These calculated values have been blurred a little, so none is exact

When nitrogen replacing oxygen next to tungsten replacing hafnium (N_O–W_Hf) in HZO [Pc] (compositionally ordered alloy) is calculated with approximate HSE06 (remark: the host may rearrange around N_O–W_Hf(+7); N_O–W_Hf(+7) may not be converged; the host may rearrange around N_O(+5); N_O(+5) may not be converged; a level of N_O–W_Hf may be missing), the complex binding energy (isolated defects minus complex) for N_O^{+5} + W_Hf^{+2} ⇌ (N_O–W_Hf)^{+7} is -1.24 eV.

When strontium replacing hafnium next to strontium replacing hafnium (Sr_Hf–Sr_Hf) in baddeleyite-type hafnium oxide is calculated with approximate HSE06 (remark: the host may rearrange around Sr_Hf–Sr_Hf(+1); a lower state of Sr_Hf–Sr_Hf(+1) may be missing; the host may rearrange around Sr_Hf(+1); the host may rearrange around Sr_Hf(0)), the complex binding energy (isolated defects minus complex) for Sr_Hf^{0} + Sr_Hf^{+1} ⇌ (Sr_Hf–Sr_Hf)^{+1} is 1.69 eV.

When silicon replacing germanium next to a vacant oxygen site (Si_Ge–Va_O) in rutile germanium dioxide [P42/mnm] is calculated with approximate HSE06, the complex binding energy (isolated defects minus complex) for Si_Ge^{0} + Va_O^{0} ⇌ (Si_Ge–Va_O)^{0} is 0.2 eV.

We ran approximate HSE06 on a zinc-on-gallium antisite defect next to a vacant gallium site (Zn_Ga–Va_Ga) in IGZO [P2/m] (compositionally ordered alloy) (remark: v_Ga(-2) can rearrange into a lower defect; v_Ga can rearrange into a lower defect) and found that its complex binding energy (isolated defects minus complex) for Zn_Ga^{-1} + Va_Ga^{-2} ⇌ (Zn_Ga–Va_Ga)^{-3} is -0.66 eV.